# Values estimated by a neural network (not calculations)

* amorphous Hf0.41Al0.33Nb0.19Sr0.07O1.86: ML-DFT (r2SCAN) (remark: a learned potential made the glass) static dielectric constant 15.8
* a-Sn0.7Zr0.3O0.8N0.8: ML-DFT (r2SCAN) (remark: a learned potential made the glass) static dielectric constant 23.6